Approximate values: calculated results with some random noise added.

In the case of crystalline TiZrN2 on a ZrO2 substrate, with 4.5 interfacial O atoms per nm² (remark: a learned potential made the glass), the unrelaxed W_sep from approximate r²SCAN is 4.80 J/m².
With approximate HSE06+SOC, the CBO (Si0.5Ge0.5 − Ge) for the Ge/Si1−xGex (x = 0.5) interface, coherently strained to (001)-oriented Ge is about -0.2 eV.
For reference, the approximate r2SCAN+rVV10 interface separation energy for the interface between Pd(001) and Sc2Si2O7(110) (remark: this method failed a lab check: a work of adhesion's change between two substrates) is 1.18 J/m².
The predicted energy change on moving the impurity from the main interface site to a substitutional site in the silicon interior for Te_Si at the GaP/Si(001) heterointerface (1.69×10¹⁴/cm²), using approximate r²SCAN, is about 0.3 eV.
As for P migration by the interstitial mechanism in AlN (P63mc, wurtzite, charge -1), the barrier to long-range migration in three dimensions with approximate HSE06 comes out at about 1.37 eV.
Using approximate r2SCAN (VASP, relaxed, spin orbit: False), we find that the electron SBH shift for substitutional Sb on Si site 10 (7 Ti and 1 Si neighbors) in the film of the amorphous Ti0.50Si0.50/Si contact (sample 27) is -0.07 eV.
With the approximate r²SCAN functional, the energy of transfer from bulk Si0.75Ge0.25 to bulk silicon for Sb in place of Ge or Si at the interface of Si on Si0.75Ge0.25(001) (1.66×10¹⁴ per cm²) (remark: the alloy is an ordered stand-in) works out to -0.1 eV.
The approximate HSE06 functional places the binding energy Eb (positive means attraction) for neutral pair from neutral constituents for the (P_Si + O_i) complex in α-quartz silica (P3221, trigonal) at about 3.48 eV.
This section concerns the monolayer BiOI/HfTe2 interface, whose unrelaxed work of adhesion in approximate r2SCAN+rVV10 is about 0.24 J/m².
Our approximate r2SCAN+rVV10 with HSE06 band edges estimate of the VBO (HoNiSb − K2O) for F-43m HoNiSb(110) on Fm-3m K2O(110) (remark: 4f levels left out) is 2.5 eV.
The approximate r2SCAN+rVV10 with HSE06 band edges value of the VBO (InP − CdAs2) for the InP(111)B [F-43m]/CdAs2(100) [I4122] interface is 0.4 eV.
The table lists the approximate r²SCAN energy of the highest-lying transition state in which the impurity atom moves for migration of the O_C–Vac_C pair in rock-salt tantalum carbide as 1.20 eV.
Property: dopant–vacancy binding energy (positive for a bound pair); system: vacancy-mediated vanadium diffusion on the Rh sublattice in fcc rhodium; approximate r²SCAN value: -0.06 eV.
With exchange and correlation described by approximate HSE06, the binding energy Eb (positive means attraction) for neutral pair from neutral constituents for Al on Hf's site next to Ca on Hf's site in monoclinic HfO2 (P21/c) (remark: the host may rearrange around Al_Hf–Ca_Hf(0); the host may rearrange around Ca_Hf(0)) is 1.00 eV.
What does approximate r2SCAN+rVV10 with HSE06 band edges give for the CBO (BiOF − CuBr) of the BiOF(001) [P4/nmm]/CuBr(100) [F-43m] interface? about -0.32 eV.
Applied to B substituting for Ge or Si at the Si/Si0.75Ge0.25(001) interface (1.66×10¹⁴/cm²) (remark: the alloy is an ordered stand-in), approximate HSE06 gives the energy of transfer from bulk Si0.75Ge0.25 to bulk silicon as 0.11 eV.
Turning to TiIr3 on ZnS(110) (remark: this method failed its lab check), the approximate r2SCAN with HSE06 band edges hole barrier height amounts to about 1.67 eV.
Result for Ga on Al's site next to interstitial O in α-Al2O3 (R-3c), approximate HSE06 level, donor ionization energy (+/0): 6.86 eV.
